# A fitted model's guesses for possibly hypothetical materials

At the ML-r2SCAN level, the (0001) surface of rhombohedral CaY4AgAlBi [R-3] shows a surface energy of 0.86 J m⁻².

According to ML-r2SCAN, the (010) surface of Tl3Ta8Ir8In3Sn5 [Pmm2] has a surface energy of 0.97 J m⁻².